Machine-learning estimates, not calculations

[ML-estimated HSE06] bixbyite In2O3, nearest-neighbor pair of nitrogen on the oxygen site and iron substituting for indium (remark: shallow levels aren't counted): +1/0 charge-state transition energy above the VBM = 1.95 eV
[ML-HSE06] monoclinic HfO2 [P21/c], In_Hf-Hf_i pair: binding energy associated with In_Hf(-1) + Hf_i(+2) → In_Hf–Hf_i(+1) = 1.01 eV
[estimated HSE06] ZnSe [F-43m], migration of interstitial Hf, zinc-blende, charge 0: long-range migration barrier = 1.25 eV
[surrogate HSE06] zinc-blende GaAs, Al_Ga-Zn_Ga pair: binding energy evaluated at mid-gap = 0 eV
[surrogate HSE06] cubic diamond (C), Au occupying one C site directly beside Zr occupying one C site: binding energy (positive if they attract) (Au_C(-1) + Zr_C(0) → Au_C–Zr_C(-1)) = 3.49 eV
[estimated HSE06] zinc-blende GaSb [F-43m], Fe_i defect and the Na interstitial side by side: binding energy (positive if they attract) (Fe_i(0) + Na_i(+1) → Fe_i–Na_i(+1)) = 0.13 eV
[estimated r2SCAN] TiC [Fm-3m], La_Ti bound to a nearest-neighbour Ti vacancy, rock-salt: migration barrier = 5.5 eV
[estimated HSE06] monoclinic Ga2O3, interstitial Mn atom with Si at a site normally held by Ga as its nearest neighbour: binding energy (positive if they attract) (Fermi level at mid-gap) = -0.79 eV